{"compound": "Mo6SiCa", "space_group": "Pm-3, #200", "method": "ML-r2SCAN meta-GGA", "unscreened plasma energy of free electrons [eV]": 3.88}